Output of a DFT surrogate for materials that may not exist

formula  symmetry  functional  G [GPa]
cubic U₂Cu₅SiPd₁₂Pb₂  Fm3̄m, No. 225  ML-r²SCAN+rVV10  38.3